Neural-network predictions for possibly hypothetical materials (not simulated directly).

With ML-r²SCAN, we obtain for hexagonal Pt₂PdCd₃Tb₃ in No. 189 a plasma frequency of 3.76 eV. Calculations on tetragonal NiAu₈Ge₅ in No. 82 with ML-r²SCAN yield a plasma frequency of 3.40 eV. With ML-r²SCAN, we obtain for tetragonal Fe₁₆Al₈ScY in No. 139 a plasma frequency of 3.16 eV. With ML-r²SCAN, we obtain for MoCrIr2 in Pmm2 a plasma frequency of 4.80 eV. Calculations on tetragonal W₄MgZr in No. 139 with ML-r²SCAN yield a plasma frequency of 3.98 eV. Calculations on hexagonal Zr₃In₆Ba₂ in No. 189 with ML-r²SCAN yield a plasma frequency of 1.98 eV. With ML-r²SCAN, we obtain for HfNiGa2 in Pbam a plasma frequency of 2.84 eV. Calculations on orthorhombic CuPd₃ in No. 65 with ML-r²SCAN yield a plasma frequency of 6.42 eV.